Surrogate-model predictions

crystal, symmetry, case, functional, remark, result
2H-WS2, P6_3/mmc, Li_i-Ga_W, ML-estimated HSE, -, "association energy (Fermi energy at mid-gap, positive if bound) 1.24 eV"
HfSiO4, I41/amd, Zr on Hf's site next to Zr on Si's site, ML-predicted HSE, shallow levels aren't counted, E(0/+) - E_VBM 0.27 eV
4H-SiC, -, Ti_Si-Se_C, ML-predicted HSE, shallow levels aren't counted, E(+/2+) - E_VBM 1.86 eV
bixbyite In2O3, -, Zn_In-Na_In, surrogate HSE, -, "association energy (Na_In^{-} + Zn_In^{0} ⇌ (Na_In–Zn_In)^{-}, positive if bound) 1.12 eV"
ordered Si0.5Ge0.5, F-43m, "migration of the La interstitial, ordered zinc-blende, q=+3", surrogate HSE, -, migration barrier 1.66 eV
Cu2O, Pn-3m, Hf on Cu's site next to P on O's site, estimated HSE, -, "association energy (Fermi energy at the conduction band edge, positive if bound) 0.44 eV"
zinc-blende GaAs, F-43m, Na_Ga-Ca_Ga, estimated HSE, shallow levels aren't counted, E(-/0) - E_VBM 0.16 eV
C, Fd-3m, interstitial Mn next to interstitial O, ML-estimated HSE, -, "association energy (Mn_i^{+} + O_i^{2-} ⇌ (Mn_i–O_i)^{-}, positive if bound) 4.23 eV"
AlAs, F-43m, "vacancy-mediated I diffusion on the As sublattice, zinc-blende, q=-1", ML-predicted HSE, -, migration barrier 3.05 eV
monoclinic HfO2, P21/c, Cd on Hf's site next to W on Hf's site, ML-predicted HSE, shallow levels aren't counted, E(3-/2-) - E_VBM 5.36 eV
α-Al2O3, -, interstitial vanadium complexed with Se incorporated on the O sublattice, ML-estimated HSE, shallow levels aren't counted, E(4+/5+) - E_VBM 0.52 eV
2H-WSe2, -, S_Se-Lu_W, estimated HSE, -, "association energy (Lu_W^{0} + S_Se^{0} ⇌ (Lu_W–S_Se)^{0}, positive if bound) 0.31 eV"